# Surrogate-model predictions for materials that may not exist (not calculations)

When Cd4Ge3Se10 (space group Pbcm) is calculated with ML-HSE06, the estimated electronic band gap is 1.80 eV. We ran ML-HSE06 on PaTl7PbCl13 (space group P-1) and found that its estimated electronic band gap is 2.73 eV. When AuIn2GaO5 (space group Fmm2) is calculated with ML-DD-RSH-CAM with spin-orbit coupling, the estimated electronic band gap is 1.94 eV. We ran ML-HSE06 on NaYMgS3 (space group P-3) and found that its estimated electronic band gap is 3.56 eV. When CeMgSc4Nb6O24 (space group P-1) is calculated with ML-HSE06, the estimated electronic band gap is 3.65 eV. We ran ML-HSE06 on GePH9O2F2 (space group P1) and found that its estimated electronic band gap is 6.04 eV. We ran ML-HSE06 on K2CdSiSe4 (space group Pca2_1) and found that its estimated electronic band gap is 3.06 eV. We ran ML-HSEsol on ZnRu(SO4)2 (space group C2/m) and found that its estimated electronic band gap is 3.33 eV. We ran ML-HSE06 on BaZnAsF (space group P4/nmm) and found that its estimated electronic band gap is 0.97 eV. When Tl2ZnTe3 (space group C2/m) is calculated with an ML model of an optimally tuned hybrid with spin-orbit coupling, the estimated electronic band gap is 0.83 eV. When ordered K0.25Na0.75UNbO6 (space group C2/c) is calculated with ML-HSE06, the estimated electronic band gap is 3.74 eV. When Cu7Al2P2S4Cl6 (space group C222) is calculated with ML-HSE06, the estimated electronic band gap is 0.15 eV. When C4H8ClTe (space group P21/c) is calculated with ML-HSE06, the estimated electronic band gap is 3.84 eV. We ran ML-HSE06 on Cs3Tb(VO4)2 (space group P21/m) (remark: 4f levels left out) and found that its estimated electronic band gap is 5.13 eV. When CdSnAsP (space group I2_12_12_1) is calculated with ML-GW (G0W0@r²SCAN), the estimated electronic band gap is 0.65 eV. When KGaSnO4 (space group I-4) is calculated with ML-HSE06, the estimated electronic band gap is 4.28 eV. We ran ML-HSE06 on La2Y2O5(O2) (space group C2/m) and found that its estimated electronic band gap is 5.21 eV. We ran ML-HSE06 on In2GaSb3 (space group I-4m2) and found that its estimated electronic band gap is 0.35 eV. We ran ML-HSE06 on SrSn(BO3)2 (space group R-3c) and found that its estimated electronic band gap is 5.71 eV. We ran ML-HSE06 on Ba3Cr2O6 (space group P2/c) and found that its estimated electronic band gap is 3.37 eV. When SnHg2F8 (space group Aem2) is calculated with ML-HSE06, the estimated electronic band gap is 3.35 eV. When NaAlSe2 (space group I-42d) is calculated with ML-DD-r²SCANH with spin-orbit coupling, the estimated electronic band gap is 4.59 eV. We ran ML-GW (G0W0@r²SCAN) on Ra3Sr3Dy4Ga12O30 (space group P-1) (remark: 4f levels left out) and found that its estimated electronic band gap is 5.68 eV. When Nb2Cu6SbTe3Se7 (space group R3m) is calculated with ML-HSEsol, the estimated electronic band gap is 0.00 eV.